These calculated values have been blurred a little, so none is exact

{"formula": "germanium", "case": "B_Ge-V_Ge complex", "xc": "approximate HSE06", "binding energy at E_F = the valence band's top [eV]": 0.11}
{"formula": "θ-Al2O3", "case": "F_O-F_O complex", "xc": "approximate HSE06", "binding energy when E_F lies at the valence band's top [eV]": -0.21}
{"formula": "wurtzite AlN", "case": "Li_Al substitution beside Li in place of one Al atom", "xc": "approximate HSE06", "remark": "the host may rearrange around Li_Al–Li_Al(0); Li_Al–Li_Al can rearrange into a lower defect", "binding energy (positive if they attract) (Li_Al(0) + Li_Al(0) → Li_Al–Li_Al(0)) [eV]": 0.78}
{"formula": "monoclinic HfO2", "sg": "P21/c", "case": "complex of N substituting for O and substitutional F on the O site at nearest-neighbour separation", "xc": "approximate HSE06", "binding energy of the complex formed via F_O(+1) + N_O(-1) → F_O–N_O(0) [eV]": 0.2}
{"formula": "wurtzite GaN", "case": "first-neighbour pair formed by Li occupying one Ga site and the Fe_Ga substitutional defect", "xc": "approximate HSE06", "binding energy (positive if they attract) (Fe_Ga(0) + Li_Ga(0) → Fe_Ga–Li_Ga(0)) [eV]": 0.3}
{"formula": "anatase TiO2", "case": "F_O substitutional defect next to F on the O sublattice", "xc": "approximate HSE06", "neutral binding energy [eV]": -0.02}
{"formula": "zinc-blende GaAs", "case": "Ga_As-Sn_Ga pair", "xc": "approximate HSE06", "remark": "Ga_As–Sn_Ga(-1) can rearrange into a lower defect", "binding energy at E_F = mid-gap [eV]": 1.03}
{"formula": "fluorite CaF2", "case": "interstitial F next to interstitial H", "xc": "approximate HSE06", "defect-pair binding energy for F_i(-1) + H_i(+1) → F_i–H_i(0) [eV]": 1.42}
{"formula": "β-Ga2O3", "case": "iron on the gallium site paired with lithium in place of one gallium atom", "xc": "approximate HSE06", "binding energy (positive if they attract) (Fe_Ga(0) + Li_Ga(+1) → Fe_Ga–Li_Ga(+1)) [eV]": 0.48}
{"formula": "Hf0.5Zr0.5O2 in hafnia's polar orthorhombic form, with Hf and Zr in alternate (001) planes", "case": "Ga on Hf's site next to W on Hf's site", "xc": "approximate HSE06", "remark": "a level of Ga_Hf–W_Hf may be missing", "binding energy (positive if they attract) (Ga_Hf(0) + W_Hf(+2) → Ga_Hf–W_Hf(+2)) [eV]": 0.36}
{"formula": "m-ZrO2", "case": "C replacing an O atom next to substitutional Ca on the Zr sublattice", "xc": "approximate HSE06", "remark": "the host may rearrange around C_O–Ca_Zr(+2); the host may rearrange around C_O(+4)", "binding energy (attraction positive) for C_O(+4) + Ca_Zr(-2) → C_O–Ca_Zr(+2) [eV]": 2.64}
{"formula": "low quartz (SiO2)", "case": "C on Si's site next to a vacancy of O", "xc": "approximate HSE06", "binding energy (positive if they attract) (C_Si(0) + v_O(-1) → C_Si–v_O(-1)) [eV]": 1.81}
{"formula": "4H-SiC", "case": "nearest-neighbor pair of a vacancy on the C site and a missing C atom", "xc": "approximate HSE06", "fixed-charge binding energy (q = +4) [eV]": -1.67}
{"formula": "diamond cubic Si", "case": "Ga atom occupying a Si site paired with substitutional Sn on the Si sublattice", "xc": "approximate HSE06", "remark": "Ga_Si–Sn_Si(+1) may not be converged", "pair binding energy for a Fermi level at the valence band's top [eV]": 0.34}
{"formula": "InGaZnO4", "sg": "P2/m", "case": "Li_Zn-H_i complex, an ordered alloy", "xc": "approximate HSE06", "binding energy (positive if they attract) (between neutral defects) [eV]": 3.2}
{"formula": "zinc-blende GaP", "sg": "F-43m", "case": "empty P lattice site in the first coordination shell of Te on the P sublattice", "xc": "approximate HSE06", "remark": "Te_P–v_P can rearrange into a lower defect; v_P can rearrange into a lower defect", "pair binding energy at total charge 0 [eV]": 0.58}